crystal & symmetry & case & method & result \\
\hline
trichlorobiphenyl & Cc & - & ML-r²SCAN and r²SCAN+rVV10 & ε$_s$ 3.79 \\
Nd₂NiGeO₆ & P2₁/c & - & ML-r2SCAN & hole effective mass m$_h$* 2.34 mₑ \\
V$_2$AgKO$_6$ & C2/c & - & ML-r2SCAN & high-frequency dielectric constant ε$_∞$ 3.94 \\
Sn$_2$Mo & I4/mmm & single Sn ↔ Mo site swap, charge: 0 & ML-r2SCAN & energy required to interchange two atoms on nearby lattice sites 3.68 eV \\